ML-r2SCAN+rVV10 with HSE06 band edges gives Fm-3m yttrium dihydride (111) deposited on I-4 zinc gallium telluride (100) (remark: this method failed a lab check) an electron Schottky barrier of 0.79 eV. ML-r2SCAN+rVV10 with HSE06 band edges gives P42/mnm RuO2(101) on P-421m BaS3(001) (remark: this method failed a lab check) an electron Schottky barrier of 1.34 eV. ML-r2SCAN+rVV10 with HSE06 band edges predicts that P6_3/mmc niobium gallium carbide (0001) deposited on P-4m2 AlInP2 (100) [zincblende (110)] (remark: this method failed a lab check) has an electron Schottky barrier of 0.77 eV. ML-r2SCAN+rVV10 with HSE06 band edges predicts that I4/mmm molybdenum disilicide (001) deposited on Pnma Sr3SiO (010) (remark: this method failed a lab check) has an electron Schottky barrier of 0.92 eV. ML-r2SCAN+rVV10 with HSE06 band edges gives P6_3/mmc Nb4AlC3 (0001) deposited on R-3m GST124 (0001) (remark: this method failed a lab check) an electron Schottky barrier of -0.16 eV. ML-r2SCAN+rVV10 with HSE06 band edges predicts that Im-3m molybdenum (110) deposited on F-43m gallium nitride (111)A (remark: this method failed a lab check) has an electron Schottky barrier of 1.07 eV. ML-r2SCAN+rVV10 with HSE06 band edges gives P4/mmm CoPt (001) deposited on Imma zinc orthostannate (001) [spinel (100)] (remark: this method failed a lab check) an electron Schottky barrier of 0.12 eV. ML-r2SCAN+rVV10 with HSE06 band edges predicts that P6_3/mmc trititanium aluminide (0001) deposited on R-3m NaTlO2 (10-11) (remark: this method failed a lab check) has an electron Schottky barrier of -0.49 eV. ML-r2SCAN+rVV10 with HSE06 band edges predicts that Pm-3m BaNbO3 (110) deposited on Pnma lanthanum rhodate (001) (remark: this method failed a lab check) has an electron Schottky barrier of 0.81 eV. ML-r2SCAN+rVV10 with HSE06 band edges gives Fd-3m LaNi2(111) on R-3m NaRhO2(0001) (remark: this method failed a lab check) an electron Schottky barrier of 0.91 eV. ML-r2SCAN+rVV10 with HSE06 band edges predicts that C2/m NbTe2(10-1) on R-3 ZnPdF6(01-12) (remark: this method failed a lab check) has an electron Schottky barrier of 0.51 eV. ML-r2SCAN+rVV10 with HSE06 band edges gives P6_3/mmc Ta3AlC2 (0001) deposited on R-3c lanthanum aluminate (0001) (remark: this method failed a lab check) an electron Schottky barrier of 1.19 eV. ML-r2SCAN+rVV10 with HSE06 band edges gives I4/mmm NbPd3 (001) deposited on I-42d silica (001) (remark: this method failed a lab check) an electron Schottky barrier of 3.13 eV. ML-r2SCAN+rVV10 with HSE06 band edges predicts that P63/mmc Ti(10-11) on P42/mnm ZnF2(110) (remark: this method failed a lab check) has an electron Schottky barrier of 0.85 eV. ML-r2SCAN+rVV10 with HSE06 band edges gives Pnma Pd3B (001) deposited on Cmc2_1 bismuth metasilicate (100) (remark: this method failed a lab check) an electron Schottky barrier of 1.18 eV. ML-r2SCAN+rVV10 with HSE06 band edges predicts that P6/mmm LaCu2 (10-11) deposited on C2/m scandium disilicate (010) (remark: this method failed a lab check) has an electron Schottky barrier of 1.51 eV.